Surrogate-model predictions for known or invented materials.

We ran ML-r2SCAN on cubic Tm₃Rh₄Ge₁₃ [Pm3̄n] and found that its Drude plasma energy ħΩ_p is 2.35 eV.

We ran ML-r²SCAN+rVV10 on tetragonal Zn₃In₂GeSe₄S₄ [P4̄] and found that its shear modulus is 23.8 GPa.

We ran ML-r²SCAN+rVV10 on ZnAlAsSe [R3m] and found that its isotropic average of the lattice thermal conductivity tensor at 300 K without isotopic disorder (phonon Boltzmann equation, r2SCAN meta-GGA) is 20.1 W/(m K).

We ran ML-r2SCAN on orthorhombic YHf₃Ir₂ [Fmm2] and found that its Drude plasma energy ħΩ_p is 2.65 eV.

We ran ML-r2SCAN on crystalline W3YC4 on amorphous HfO2 with 2 O/nm² between them (remark: a learned potential made the glass; this method failed a lab check) and found that its effective work function is 4.37 eV.

We ran ML-OFR2 on tetragonal Mn₂Cu [I4/mmm] and found that its predicted band-gap energy is 0.00 eV.

We ran ML-r²SCAN+rVV10 on bilayer NbRuTe₄ (remark: this method failed a lab check) and found that its separation work is 0.372 J m-2.

We ran ML-r2SCAN on cubic AgHg₁₂ [Im3̄] and found that its shear modulus is 5.1 GPa.

We ran ML-r2SCAN on amorphous ZrFe (atomic ratio Zr:Fe = 82:18) (remark: a learned potential made the glass) and found that its mass density (ρ) is 6.73 g cm⁻³.

When Ti4Nb3Cr2Os2 [I4/mmm] is calculated with ML-r2SCAN, the formation energy is -0.22 eV per atom.

When orthorhombic CsAgMoO₄ [Pnma] is calculated with ML-r2SCAN, the shear modulus is 10.0 GPa.

We ran ML-r2SCAN on the ScSi/ZnO (101̄0) metal-semiconductor junction and found that its interfacial energy γ is -3.08 J m-2.

When orthorhombic Zr₃Si₂AsS₃(001) [Pmmn] is calculated with ML-r²SCAN+D4, the E_surf is 0.39 J m-2.

When monoclinic ZnThN₂ [P2₁/c] is calculated with ML-r2SCAN, the predicted band-gap energy is 2.03 eV.

When orthorhombic ZrO₂(310) [P2₁2₁2₁] is calculated with ML-r2SCAN, the E_surf is 1.40 J m-2.

We ran ML-r2SCAN on the crystalline Y₃AlN₄/a-Al₂O₃ interface (remark: a learned potential made the glass) and found that its W_sep (unrelaxed) is 2.44 J m-2.

We ran ML-r2SCAN on tetragonal Hf₃Zn₆Ir₃Pd₆W₈(111) [P4/mmm] and found that its vacuum work function is 4.39 eV.

When O vacancy in C20H34N4O8 [P-1] is calculated with ML-r²SCAN with HSE06 band edges (remark: further charges may be stable), the charge-state transition level (+/0) referenced to the VBM is 0.99 eV.

When the CuZr/a-Al₂O₃ interface, interfacial oxygen 2 nm⁻² is calculated with ML-r2SCAN (remark: a learned potential made the glass), the W_sep (unrelaxed) is 3.10 J m-2.

We ran ML-HSE06 on an Al-for-O substitution in cubic BaLa₂O₄ [Fd3̄m] (remark: further charges may be stable) and found that its charge-state transition level (0/-) referenced to the VBM is 3.90 eV.

When a Cr-for-Zn substitution in monoclinic NaZnPO₄ [P2₁/c] is calculated with ML-DD-RSH-CAM (remark: further charges may be stable), the charge-state transition level (+/0) referenced to the VBM is 4.77 eV.

We ran ML-HSE06 on C12H14N2O7S [P-1] and found that its electronic part of the relative permittivity (εel) is 2.77.

We ran ML-r²SCAN with HSE06 band edges on the ZrPd₃/Si (111) metal-semiconductor junction (remark: this method failed a lab check) and found that its Schottky barrier height for electrons is 0.58 eV.

We ran ML-HSE06 on Ba2Na2TlCoO12 [P-1] and found that its predicted band-gap energy is 2.60 eV.

When the junction between Sr₀.₅Pb₀.₅SnO₃ and Ca₀.₅Pb₀.₅SnO₃, (001) orientation, at the in-plane lattice constant of SrTiO₃ is calculated with an ML model of a dielectric-dependent hybrid + SOC (remark: this method failed a lab check), the valence band offset ΔEv (positive if lower in Ca₀.₅Pb₀.₅SnO₃) is -0.17 eV.

When orthorhombic LaMgTiN₃ [Fddd] is calculated with ML-r2SCAN, the formation energy is -1.48 eV per atom.

We ran ML-r²SCAN with HSE06 band edges on TiC on BP(110) (remark: this method failed a lab check) and found that its Schottky barrier height for electrons is 1.18 eV.

We ran ML-r²SCAN+U on monoclinic Ni₃GeO₅ [P2₁] and found that its shear modulus is 84 GPa.

We ran ML-r2SCAN on hexagonal Sc₂Zn₆Ni₃ [P6̄2m] and found that its bulk modulus B0 is 106 GPa.

When an O monovacancy in monoclinic CdTeO₂F₂ [P2/c] is calculated with ML-HSE06 (remark: further charges may be stable), the charge-state transition level (+/0) referenced to the VBM is 2.29 eV.

When monoclinic Be₂P₂O₇ [C2] is calculated with ML-HSE06, the predicted band-gap energy is 8.47 eV.

We ran ML-HSE06 on trigonal BiMnTeO₆ [P3̄1c] and found that its predicted band-gap energy is 2.10 eV.